Calculated results with some random noise added

We ran approximate HSE06 on C on the O site complexed with a Li interstitial in monoclinic gallium oxide and found that its Eb (C_O× + Liᵢ• ⇌ (C_O–Liᵢ)•, energy released on pairing) is 0.52 eV.
We ran approximate HSE06 on N on the O site complexed with the In vacancy in IGZO (space group P2/m) (ordered alloy structure) (remark: N_O–v_In(+4) may not be converged; N_O(+5) may not be converged; the host may rearrange around v_In(0)) and found that its Eb (Fermi level at the valence band maximum, energy released on pairing) is 5.53 eV.
When N on As's site next to Sn on Ga's site in zinc-blende GaAs (space group F-43m) is calculated with approximate HSE06, the Eb (N_As× + Sn_Ga• + 2 e⁻ ⇌ (N_As–Sn_Ga)′, energy released on pairing) is 0.35 eV.
When migration of the C_O–V_O pair in α-quartz silica (space group P3₂21) (q = -2) is calculated with approximate r²SCAN (remark: The r2SCAN search in the smaller supercell gave a path whose top lies 0.4 eV above this path's highest saddle in that same cell; In r2SCAN a form with the empty site further from the guest, or the host further rearranged, lies up to 0.8 eV below the lowest compact form; The r2SCAN search in 72 sites also met a path whose top is at only about 4.2 eV; The lowest form's or the saddle's largest moves, in the smaller cell and then in HSE06, add up to over 0.8 Å, so HSE06's value is less sure), the migration energy barrier along the [0 0 1] direction is 4.66 eV.
We ran approximate HSE06 on Si on Zr's site next to a vacancy of O in monoclinic ZrO2 (space group P21/c) and found that its Eb (Si_Zr× + V_O× ⇌ (Si_Zr–V_O)×, energy released on pairing) is 0.46 eV.
We ran approximate HSE06 on a substitutional Au dopant complexed with a substitutional P dopant in silicon (remark: at or just beyond a band edge in HSE06) and found that its (2-/-) double acceptor level above the valence band is 1.12 eV.
When C on Al's site next to a vacancy of Al in α-Al2O3 (space group R-3c) is calculated with approximate HSE06 (remark: v_Al(+2) can rearrange into a lower defect; the host may rearrange around v_Al(+2); v_Al can rearrange into a lower defect), the Eb (C_Al• + V_Al•• ⇌ (C_Al–V_Al)•••, energy released on pairing) is 0.83 eV.
When Na on Mg's site next to a vacancy of O in MgO (space group Fm-3m) is calculated with approximate HSE06, the Eb (Fermi level at the valence band maximum, energy released on pairing) is 0.99 eV.
When diffusion of interstitial P in zinc-blende ZnS (space group F-43m) (q = -1) is calculated with approximate r²SCAN, the 3D migration barrier is 1.23 eV.
When Mg on Ga's site next to Zn on Ga's site in wurtzite GaN (space group P63mc) is calculated with approximate HSE06, the Eb (Mg_Ga′ + Zn_Ga× ⇌ (Mg_Ga–Zn_Ga)′, energy released on pairing) is 0.16 eV.
We ran approximate HSE06 on C on the O site complexed with W on the In site in c-indium oxide (remark: C_O–W_In(+7) has rearranged away from the named sites; the host may rearrange around C_O–W_In(+7); C_O–W_In(+7) may not be converged; C_O–W_In(+6) has rearranged away from the named sites; the host may rearrange around C_O–W_In(+6); C_O–W_In(+6) may not be converged; a level of C_O–W_In may be missing) and found that its (6+/7+) transition level below the conduction band is 1.55 eV.
We ran approximate r²SCAN on diffusion of interstitial Br in germanium (q = +1) and found that its 3D migration barrier is 1.81 eV.
When Ca on the Hf site complexed with Ta on the Hf site in monoclinic hafnium oxide is calculated with approximate HSE06, the Eb (Ca_Hf′′ + Ta_Hf′ ⇌ (Ca_Hf–Ta_Hf)′′′, energy released on pairing) is -0.32 eV.
When Cl on the C site complexed with a H interstitial in 4H-silicon carbide (space group P6₃mc) is calculated with approximate HSE06, the Eb (Cl_C• + Hᵢ′ ⇌ (Cl_C–Hᵢ)×, energy released on pairing) is 0.92 eV.
When Ga on Hf's site next to La on Hf's site in HfZrO4 (space group Pc) (an ordered alloy) is calculated with approximate HSE06, the Eb (Ga_Hf′ + La_Hf′ ⇌ (Ga_Hf–La_Hf)′′, energy released on pairing) is -0.11 eV.
We ran approximate r²SCAN on Si migration by the vacancy mechanism in Ni (space group Fm-3m) (fcc, on Ni's site, paired with a vacancy of Ni) and found that its 3D migration barrier is 1.37 eV.
We ran approximate HSE06 on N on the O site complexed with Zr on the La site in hexagonal lanthanum oxide (space group P-3m1) (remark: the host may rearrange around N_O–Zr_La(+6); N_O–Zr_La(+6) may not be converged; the host may rearrange around N_O(+5); N_O(+5) may not be converged) and found that its Eb (N_O••••• + Zr_La• ⇌ (N_O–Zr_La)••••••, energy released on pairing) is 0.31 eV.
We ran approximate HSE06 on Si on the As site complexed with Si on the As site in cubic boron arsenide (space group F-43m) and found that its Eb (Fermi level at the valence band maximum, energy released on pairing) is -0.21 eV.
When diffusion of interstitial Ti in rutile tin dioxide (space group P4₂/mnm) (q = +3, unpaired electrons: 1) is calculated with approximate HSE06 (remark: At the lowest form or the saddle a carrier is only weakly bound, and spreads over much of the supercell), the migration energy barrier along the [0 0 1] direction is 0.78 eV.
When diffusion of interstitial O in copper is calculated with approximate r²SCAN, the 3D migration barrier is 0.11 eV.
We ran approximate r²SCAN on migration of the Ru_Pt–V_Pt pair in platinum (remark: The final single points moved r2SCAN's barrier by -0.27 eV, so it depends on the k-points, or on which electronic state a run finds) and found that its 3D migration barrier is 2.09 eV.
When F on the O site complexed with Zr on the Sc site in cubic scandium oxide (space group Ia-3) is calculated with approximate HSE06, the (-/0) acceptor level above the valence band is 5.25 eV.
When In on Sn's site next to N on O's site in α-SnO (space group P4/nmm) is calculated with approximate HSE06, the (2-/-) double acceptor level above the valence band is 0.79 eV.
We ran approximate r²SCAN on diffusion of interstitial Ru in bixbyite yttrium oxide (space group Ia-3) (q = +2) (remark: At the highest saddle the closed shell isn't the lowest electronic state; If the spin changes on the way, to 2 unpaired electrons, the barrier in r2SCAN could be as low as 3.00 eV; If the spin changes on the way, to 2 unpaired electrons, the barrier in HSE06 could be as low as 3.08 eV; If the spin changes on the way, to 4 unpaired electrons, the barrier in r2SCAN in the smaller cell could be as low as 3.35 eV) and found that its 3D migration barrier is 3.47 eV.